Approximate values from a learned model for known or invented materials.

When the In$_{0.8125}$Al$_{0.1875}$P/AlAs$_{0.0625}$P$_{0.9375}$ heterojunction, coherently strained to (001)-oriented In$_{0.25}$Al$_{0.75}$As is calculated with ML-HSE06 with spin–orbit coupling (remark: this method failed a lab check), the hole barrier from the first layer into the second is 0.1 eV. We ran ML-hybrid DFT (HSE06) on a (110) slab of La$_{6}$Tl$_{2}$Te$_{2}$WO$_{19}$ (Pbcn) (from the bulk band edges) and found that its ionization potential is 5.5 eV. We ran ML-DFT-PBEsol on BaSn16Pd5Pt4 (P4/mmm) and found that its bulk modulus is 95 GPa. We ran ML-r2SCAN+rVV10 on a (111) slab of Mg$_{7}$Sn$_{2}$Sb$_{2}$ (Fd$\bar{3}$m) (from the bulk band edges) and found that its ionization potential is 3.7 eV. When amorphous Ca77Zr23 is calculated with ML-DFT (r2SCAN) (remark: a learned potential made the glass), the formation energy is 0.2 eV/atom. We ran ML-r2SCAN with HSE06 band edges on a sulfur-on-magnesium antisite (S$_{Mg}$) in Mg$_{3}$Be$_{3}$Se$_{4}$S$_{2}$ (Cc) (remark: further charges may be stable) and found that its transition level above valence band (+1/0) is 0.8 eV. When the indium antimonide/Zn$_{0.3125}$Cd$_{0.6875}$S heterojunction, coherently strained to (001)-oriented GaAs is calculated with ML-HSE06 with spin–orbit coupling (remark: this method failed a lab check), the electron barrier from the first layer into the second is 0.1 eV. When melt-quenched amorphous W$_{55}$N$_{45}$ (at.%) is calculated with ML-DFT (r2SCAN) (remark: a learned potential made the glass; the modulus is about 15% above a fully relaxed glass's), the Young's modulus is 227 GPa. We ran ML-DFT (r2SCAN) on Ca$_{2}$AuGe$_{3}$ (Fmmm) and found that its predicted band gap is 0.0 eV. When Sr$_{2}$LiSbS$_{5}$ (Cmc2$_{1}$) is calculated with ML-DFT (r2SCAN), the bulk modulus is 39 GPa. We ran ML-DFT (r2SCAN) on a (0001) slab of YLa$_{3}$O$_{6}$ (R3) and found that its surface energy is 1.1 J/m². When a neutral vacancy on the palladium sublattice (V$_{Pd}$) in Sr$_{8}$Pd$_{5}$Au (I$\bar{4}$) (Pd-rich) is calculated with ML-DFT (r2SCAN), the defect formation energy is 0.8 eV.